Output of a DFT surrogate for materials that may not exist (not calculations).

Task: estimate the ML-r2SCAN result for TlThP2S7 (space group P21/c).
Answer: modulus of rigidity 12.7 GPa

Task: estimate the ML-r2SCAN with HSE06's shift result for amorphous germanium-arsenic-tellurium-selenium (7 at.% Ge, 57 at.% As, 32 at.% Te and 4 at.% Se) (remark: a learned potential made the glass; this method failed a lab check).
Answer: predicted Tauc optical gap 0.72 eV

Q: What does ML-r2SCAN+rVV10 give for Na (110) deposited on C40-type VSi2 (11−21) (remark: this method failed a lab check)?
A: The separation work is 1.14 J/m^2.

Task: estimate the ML-r2SCAN result for amorphous Fe58P32Ti10 (remark: a learned potential made the glass; the modulus is about 15% above a fully relaxed glass's).
Answer: Young's modulus E 154 GPa

Q: What does ML-HSE06, on the structure from r2SCAN give for Nb4Sc3LaO16 (space group Fmm2)?
A: The high-frequency relative permittivity is 4.76.

Q: What does ML-r2SCAN give for the (10-14) facet of Fe3In4ZnC2 (space group R-3m)?
A: The workfunction is 4.19 eV.

Q: What does ML-r2SCAN give for amorphous SiO2/HfO2 with an oxide layer of 75% C and 25% Gd (remark: a learned potential made the glass; this method failed a lab check; the HfO2 is largely crystalline)?
A: The ΔVth is -0.555 V.

Task: estimate the ML-r2SCAN result for Y6InSb7Se19O9 (space group P321).
Answer: modulus of rigidity 17.5 GPa

Q: What does ML-r2SCAN give for amorphous SiO2/HfO2 with an oxide layer of 75% Po and 25% Ga (remark: a learned potential made the glass; this method failed a lab check; the HfO2 is largely crystalline)?
A: The ΔVth is -0.720 V.

Task: estimate the ML-r2SCAN result for ScMn3Al5SnRu6 (space group Immm).
Answer: predicted VBM–CBM gap 0.00 eV

Task: estimate the ML-HSE06 result for Mg2P4H12N2O15 (space group Pm).
Answer: predicted VBM–CBM gap 7.33 eV

Q: What does ML-r2SCAN give for an isolated O solute atom in germanium (space group I41/amd)?
A: The dissolution energy from the elemental solute is -0.43 eV.

Q: What does ML-r2SCAN give for ZrRh2AuB (space group P4/mmm)?
A: The unscreened plasma frequency is 2.15 eV.

Q: What does ML-HSE06 + spin-orbit coupling give for the junction between InGaP (In fraction 0.5625) and Zn0.375Cd0.625S0.3125Se0.6875, (001) orientation, at the in-plane lattice constant of GaAs (remark: this method failed a lab check)?
A: The CBO (Zn0.375Cd0.625S0.3125Se0.6875 relative to In0.5625Ga0.4375P) is -0.48 eV.

Q: What does ML-r2SCAN give for PdCu12 (space group I4/mmm)?
A: The predicted VBM–CBM gap is 0.00 eV.

Task: estimate the ML-r2SCAN+rVV10 result for the (120) surface of NaTi6HC7 (space group Pbcm).
Answer: surface energy σ 1.66 J/m^2